Estimates for ideal, clean interfaces

PtSe₂(0001) deposited on TaTe₂(20-1) / ML-estimated r²SCAN+rVV10 / work of separation: 0.4 J/m^2
P-3m1 Ag2F(10-10) on Fm-3m Ag(100) / ML-estimated r²SCAN+rVV10 / work of separation: 1.8 J/m^2
Zr₃O(11-23) deposited on Mo₃B₂(100) / ML-estimated r²SCAN+rVV10 / work of separation: 4.6 J/m^2
LuRh₂(110) deposited on DyH₂(110) / ML-estimated r²SCAN+rVV10 / work of separation: 2.7 J/m^2
LaNi₂(100) deposited on NiSi₃P₄(100) / ML-estimated r²SCAN+rVV10 (remark: this method failed a lab check: work of separation) / work of separation: 3.3 J/m^2
Im-3m Na(110) on F-43m SiC(110) / ML-estimated r²SCAN+rVV10 (remark: this method failed a lab check: work of separation) / work of separation: 1.1 J/m^2
Pm-3m PdCu3(110) on P63/mmc Lu(10-11) / ML-estimated r²SCAN+rVV10 / work of separation: 4 J/m^2
Cu(111) coating on MgB-terminated MgB₂(10−14) / ML-estimated r²SCAN+rVV10 (remark: this method has passed no lab check, and failed one on pairs that react) / work of separation: 2.6 J/m^2
Zn(0001) coating on La-terminated La₂SiO₅(010) / ML-estimated r²SCAN+rVV10 (remark: this method failed a lab check: a work of adhesion's change between two substrates) / work of separation: 0.8 J/m^2
LuPd(100) deposited on NiB(010) / ML-estimated r²SCAN+rVV10 / work of separation: 3.8 J/m^2
LaGaO₃(001) deposited on NdScO₃(100) / ML-estimated r²SCAN+rVV10 / work of separation: 3 J/m^2
RhSi(100) deposited on Tm(0001) / ML-estimated r²SCAN+rVV10 / work of separation: 3.8 J/m^2